# Neural-network predictions for materials that may not exist (not calculations)

According to ML-r2SCAN meta-GGA, TaSr$_4$PO$_9$ [C222, no. 21] has an electronic dielectric constant of 3.49.
At the ML-r2SCAN+rVV10 level, BaPuSe2(SSe3)2 [C2/m] shows an electron band mass of 9.1 m_e.